Estimates, from a fitted model

Columns: ML-estimated high-frequency permittivity; ML-estimated bandgap [eV]; ML-estimated Youngs modulus [gigapascals]; ML-estimated shear modulus [GPa]
Ga1.23Sb0.77Se0.3: 13, 0.79, 78, 31.8
Rb2CdF4: 2.1, 6.64, 43.5, 16.7
FeLiO8Se2: 3.5, 2.41, 78, 31.2
KBr0.99Cl0.01: 2.3, 7.23, 19.1, 7.7
Ba3MgGe2: 18, 0.34, 39.7, 16.1
NaP3Br10: 4.1, 3.09, 13.4, 5.2
Ho6La2GeCd2S16: 6.4, 2.41, 83, 32.3
Mn2RuO6: 11, 0.46, 243, 97
F3LiMn: 2.0, 7.22, 82, 33.9
Ga0.63In0.37N: 5.6, 2.11, 217, 87
Lu2MoO6: 4.5, 3.13, 155, 59
CeZr3VN7: 10, 1.34, 262, 103
Ti3Sb4Ru4: 23, 0.41, 166, 63
YAgSe2: 7.2, 1.86, 62, 23.6
Ca12Eu3Se13S2: 5.0, 2.64, 80, 32.8
Ti(SO3)2: 3.7, 3.15, 46.3, 18.3
K4MnAs2Se8: 5.1, 1.63, 21.5, 8.5
Na3Sr2Br7: 2.8, 6.21, 26.1, 10.4
Sb2CoS5: 11, 1.22, 43.5, 17.5
Al0.64In0.13Ga0.23Sb0.75N0.25 [No. 186]: 11, 0.60, 75, 30.1
Cu0.05As1.9Te2.755S0.145: 35, 0.71, 45.2, 17.6
Sr6HfO8: 3.4, 5.09, 149, 60
ZnCl: 3.8, 4.09, 24.5, 9.2